| formula | symmetry | system | theory | remark | result |
|---|---|---|---|---|---|
| trigonal KAgSnF6 | P321, No. 150 | - | ML-HSE06 | - | estimated E_gap 4.4 eV |
| tetragonal TiNi5Ga2 | I4/mmm, No. 139 | - | ML-r2SCAN | - | formation energy per atom -0.4 eV atom⁻¹ |
| rhombohedral Sb | R-3m, No. 166 | dilute Se dopant | ML-r²SCAN+rVV10 | - | solution energy relative to the elemental solute -0.1 eV |
| non-crystalline Sb11S4Te70Se15 | - | - | ML-HSE06 | a learned potential made the glass | estimated Eg (without band tails) 1.2 eV |
| ZrOs in contact with Ge (110) | - | - | ML-r²SCAN with HSE06 band edges | this method failed a lab check | barrier height ΦBn 0.4 eV |
| orthorhombic Cu2CdSiTe2S2 | Fmm2, No. 42 | N-on-Si substitution (N_Si) | ML-r²SCAN with HSE06 band edges | further charges may be stable | (0/1-) defect level above the top of the valence band 0.4 eV |
| amorphous La39Zn38Ta23 oxide | - | - | ML-r²SCAN+rVV10 | a learned potential made the glass | elastic modulus 87 GPa |
| monoclinic Mn3Pd6Pb | C2/m, No. 12 | (Pd_Pb + Pb_Pd) defect complex, charge: 0 | ML-r2SCAN | - | formation energy of a close antisite pair 0.7 eV |
| orthorhombic BaYAuSe3 | Cmcm, No. 63 | - | ML-r²SCAN+rVV10 | - | bulk modulus K 52 GPa |
| A15 W (100)/orthorhombic AgCu2PS4 (010) | - | - | ML-r²SCAN+rVV10 with HSE06 band edges | this method failed a lab check | barrier height ΦBn 1.7 eV |
| triclinic ordered CsKRb0.5Na0.5Ag3Sb2 | P-1, No. 2 | - | ML-r²SCAN+rVV10 | - | me* 0.4 m_e |
| monoclinic V2Si2O9 | P21/c, No. 14 | Si on the vanadium site (Si_V) | ML-HSE06 | further charges may be stable | (1+/0) defect level above the top of the valence band 1.0 eV |
| Sn/Si0.59375Ge0.40625 on GaAs(110) | - | - | ML-HSE06 with spin–orbit coupling | this method failed a lab check | VBO (Sn relative to Si0.59375Ge0.40625) 0.7 eV |
| orthorhombic KInBiSb2P | Pnma, No. 62 | O-on-Sb substitution (O_Sb), in the growth that favours it most | ML-r²SCAN with HSE06 band edges | further charges may be stable | defect formation enthalpy with the Fermi energy at midgap 2.1 eV |
| ZrCu3Zn9 | C2/m | (131) surface | ML-r2SCAN | - | γ_surf 1.4 J/m^2 |
| cubic Sr3HgTe4 | P-43m, No. 215 | temperature: 300 | ML-r²SCAN+rVV10 | - | isotropic average of the lattice thermal conductivity tensor at 300 K without isotopic disorder (phonon Boltzmann equation, r2SCAN meta-GGA) 0.6 W/m-K |
| cubic CaSe (100)/tetragonal BaO2 (001) | - | - | ML-r²SCAN+rVV10 with HSE06 band edges | - | VBO (CaSe relative to BaO2) 1.3 eV |
| trigonal CSb3 | P321, No. 150 | (10-10)-oriented surface | ML-RPBE | - | chlorine adsorption energy calculated with the RPBE functional -0.4 eV |
| Zn9Fe3Si2Ni4 | P4mm | - | ML-r2SCAN | - | mean linear CTE at 300 K 16 10⁻⁶/K |
| tetragonal Rh4AuIn5 | P4/mmm, No. 123 | (110)-oriented surface | ML-r2SCAN | - | γ_surf 1.0 J/m^2 |
| monolayer phosphorene on As(0001) | - | - | ML-r²SCAN+rVV10 | - | unrelaxed separation energy per unit area 0.3 J/m^2 |
| Cs2NaInF6 | Fm-3m | - | ML-r2SCAN | - | bulk modulus K 41 GPa |
| amorphous Mg42La32Si26 oxide | - | - | ML-HSE06 | a learned potential made the glass | estimated gap with tail states 5.3 eV |
| fcc Cu | - | dilute Cr dopant | ML-r2SCAN | - | solution energy relative to the elemental solute 0.6 eV |